CaHf<sub>2</sub>Mg<sub>2</sub>MnSe<sub>8</sub> [No. 146] / ML-r2SCAN meta-GGA / direction-averaged phonon thermal conductivity of the isotopically pure crystal at 300 K from the Boltzmann transport equation with r2SCAN 1.7 W/(m·K)
melt-quenched amorphous Sn<sub>0.15</sub>Te<sub>0.7</sub>Se<sub>0.15</sub> / ML-r2SCAN+rVV10 (remark: a learned potential made the glass) / energy of formation from the elements 0.0 eV/atom
S4Se3 [Pnma], interstitial H / an ML model of the study of a defect (r2SCAN+rVV10, against HSE06's band edges) (remark: further charges may be stable) / defect formation energy at mid-gap under the most favorable growth conditions 1.2 eV
Nb2RuSb3 [P63/mmc] / ML-r2SCAN meta-GGA / room-temperature resistivity 98 μΩ·cm
melt-quenched amorphous Ge<sub>0.51</sub>Sb<sub>0.18</sub>Te<sub>0.28</sub>Se<sub>0.03</sub> / ML-r2SCAN+rVV10 (remark: a learned potential made the glass) / elastic modulus (E) 38 GPa
melt-quenched amorphous Ti<sub>0.81</sub>Bi<sub>0.11</sub>La<sub>0.08</sub>O<sub>1.9</sub> / ML-r2SCAN+rVV10 (remark: a learned potential made the glass) / material density 4.9 g/cm^3
TaGaPtRh [I4/mmm] / ML-r2SCAN meta-GGA / E<sub>f</sub> -0.6 eV/atom
Sr<sub>0.5</sub>Ca<sub>0.5</sub>Zr<sub>0.5</sub>Ti<sub>0.5</sub>O<sub>3</sub>/calcium stannate interface, pseudomorphic on SrHf<sub>0.5</sub>Sn<sub>0.5</sub>O<sub>3</sub>(001) / an ML model of a dielectric-dependent hybrid with spin–orbit coupling (remark: this method failed a lab check) / valence band offset E<sub>v</sub>(Sr<sub>0.5</sub>Ca<sub>0.5</sub>Zr<sub>0.5</sub>Ti<sub>0.5</sub>O<sub>3</sub>) − E<sub>v</sub>(CaSnO<sub>3</sub>) 0.5 eV